* NiAuB (Cmcm): ML-DFT (r2SCAN) bulk modulus 192 GPa